Learned estimates of DFT results for materials that may not exist (not simulated directly).

Task: estimate the ML-r²SCAN result for V6MnGa (No. 166).
Answer: B_0 138 GPa

Q: What does ML-r²SCAN give for RhTi6Sb4(10-11) surface (No. 166)?
A: The E_vac − E_F is 3.97 eV.

Q: What does ML-r²SCAN give for the Au–Zr antisite pair in TiAuZr (No. 62) (charge: 0)?
A: The antisite pair formation energy (nearby sites) is 1.86 eV.

Q: What does ML-r²SCAN give for a neutral O vacancy (V_O) in Ba4SiRu3O12 (No. 166) (O-rich conditions)?
A: The defect formation energy is 3.38 eV.

Q: What does ML-r²SCAN give for Rb3MnH5(1 1 0) surface (No. 140) (from the bulk band edges)?
A: The ionisation energy is 3.81 eV.

Task: estimate the ML-r²SCAN result for La2Ni6AlSi (No. 148).
Answer: predicted energy gap 0.00 eV

Task: estimate the ML-DD-RSH-CAM result for Al17O21N3 (No. 1).
Answer: predicted energy gap 7.65 eV

Q: What does ML-r2SCAN+rVV10 with HSE06 band edges give for an In-on-As antisite (In_As) in InAsO4 (No. 12) (remark: further charges may be stable)?
A: The (0/-) thermodynamic transition level above the valence band edge is 1.62 eV.

Task: estimate the ML-r2SCAN+rVV10 result for C6S3P6 (No. 176).
Answer: B_0 29.5 GPa

Task: estimate the ML-r²SCAN result for SiTiOx glass (Si:Ti = 60:40) (remark: a learned potential made the glass).
Answer: predicted bandgap with tail states 3.33 eV

Task: estimate the ML-r2SCAN+rVV10 with HSE06 band edges result for a BaAu2P4 (001) (Fddd)/LaCuO2 (01-12) (R-3m) stack.
Answer: valence band offset (BaAu2P4 relative to LaCuO2) 1.53 eV

Q: What does ML-r²SCAN give for LaYCr2C3 (No. 8)?
A: The bare plasma frequency ω_pl is 1.96 eV.

Q: What does an ML model of a dielectric-dependent hybrid with spin–orbit coupling give for a Ba0.5Sr0.5Sn0.25Ge0.75O3/Ba0.5Pb0.5Sn0.25Ti0.75O3 heterostructure, pseudomorphic on PbHf0.75Sn0.25O3(001) (remark: this method failed a lab check)?
A: The valence band offset (Ba0.5Sr0.5Sn0.25Ge0.75O3 relative to Ba0.5Pb0.5Sn0.25Ti0.75O3) is -0.25 eV.

Task: estimate the ML model of a learned potential result for Si-Y-O-N glass (cation ratio Si:Y = 74:26, N/(N+O) = 0.12).
Answer: ρ 3.13 g cm⁻³

Q: What does ML-r²SCAN give for Y5SbSe4(0 0 1) surface (No. 87)?
A: The E_vac − E_F is 2.79 eV.

Q: What does ML-r²SCAN give for the crystalline Zr3PtC4/HfO2 interface (remark: a learned potential made the glass)?
A: The unrelaxed work of adhesion is 1.98 J m⁻².